ML-r2SCAN predicts that AuMoPd4 [C2/m] has an intensity reflection coefficient at 450 nm of 66.0 %.
ML-r²SCAN shifted to the HSE06 gap gives sodium magnesium phosphate (NaMgPO₄) [I-4, tetragonal] an index of refraction along c at a wavelength of 589 nm of 1.46.
ML-r²SCAN+rVV10 with HSE06 band edges predicts that a film of Ta₂N(10-10) [P-31m] on Na₃P(0001) [P6₃/mmc] (remark: this method failed a lab check) has a hole barrier height of 1.53 eV.
ML-r²SCAN+U shifted to the HSE06 gap predicts that TaWO₅ [C2/c, monoclinic] has a direct absorption onset at α = 1 μm⁻¹ of 2.27 eV.